Estimated by a model fitted to DFT

We ran estimated r²SCAN+rVV10 on IrGe₄(101̄1) (P3₁21)/HgIn(101̄4) (R3̄m) and found that its work of separation is 1.32 J/m².
We ran estimated r²SCAN+rVV10 on Fm-3m GeTe(100) on Ima2 Sr2In2O5(100) and found that its work of separation is 1.79 J/m².
When P63/mmc Pt2B(10-10) on Pm-3m YAg(111) is calculated with estimated r²SCAN+rVV10, the work of separation is 3.39 J/m².
We ran estimated r²SCAN+rVV10 on Mg(101̄1) (P6₃/mmc)/Mo₂GaC(0001) (P6₃/mmc) and found that its work of separation is 3.05 J/m².